Wherever a method is named below, the value is a machine-learned estimate of what it would give, not a calculation or measurement. Some random noise has been added.

System: Re at a site normally held by Ge immediately neighbouring an extra Zr atom between lattice sites in germanium; functional: ML-estimated HSE06; binding energy (drop in energy from two distant neutral defects to one neutral pair): 1.9 eV.
The ML-estimated HSE06 data give the pair binding energy (energy of the isolated neutral defects minus that of the neutral pair) for the first-neighbour pair formed by substitutional Cu and substitutional Ge on the Si site in silicon as -0.2 eV.
The short answer is that the ML-estimated HSE06 attachment energy (one extra neutral interstitial joining a neutral cluster, positive if bound) for silicon containing Fe at an interstitial site attached to a vacancy with three As on neighbouring lattice sites is 2.3 eV.
Based on ML-estimated HSE06, the association energy (energy released on pairing, with all species neutral) for an extra Al atom between lattice sites and Cu occupying one Cd site on neighbouring sites in CdTe is estimated at about 1.6 eV.
Our ML-estimated r2SCAN+rVV10 estimate of the interfacial work of separation for an interface holding 0.70 ML of Cl between Ga(010) and Ta-ended TaN(10-11) (tungsten carbide structure) (remark: this method has passed no lab check, and failed one on pairs that react) is 1.1 J/m².
If you need the segregation energy (dopant energy at the best interface site minus that inside the semiconductor) for S on a host lattice site at the TiN/Si(111) interface (remark: an idealized interface), ML-estimated r2SCAN gives -3.02 eV.
ML-estimated r2SCAN predicts the relaxed adhesion energy (work per area to split the interface, minimized over which surface keeps the impurity) for anti-CdI2-type Ta2C(01-12) coated with Bi(0001), with C at 0.38 monolayer coverage at the boundary (remark: not checked against measurements) to be about 1.4 J/m2.
For Co at a site normally held by Ga immediately neighbouring an extra O atom between lattice sites in wurtzite GaN, the ML-estimated HSE06 binding energy (separated minus paired, all defects neutral) is about 1.8 eV.
Note that the ML-estimated HSE06 attachment energy (one extra neutral interstitial joining a neutral cluster, positive if bound) for the N_i defect added to a complex of one vacancy and one N on adjoining lattice sites in Ge is 3.3 eV.
Applied to the first-neighbour pair formed by one Ca atom in place of a host Si atom and the Y-on-Si substitution in Si, ML-estimated HSE06 gives the defect binding energy (pair and separate parts all uncharged, positive means bound) as 2.21 eV.
System: N on a host lattice site at the buried interface of NiSb-covered SiGe(001) (remark: an idealized interface); functional: ML-estimated r2SCAN; solute segregation energy (energy with the dopant at its preferred interface site less that with it in the semiconductor): about -1.3 eV.
